Estimated by a model fitted to DFT

Calculations on TmMg (110) covered by WC (10-11) with estimated r2SCAN+rVV10 yield an interface separation energy of 3.3 J/m2.

With estimated r2SCAN+rVV10, we obtain for I4/mmm Ca4Sb2O(001) on P21/c HfO2(11-1) an interface separation energy of 0.7 J/m2.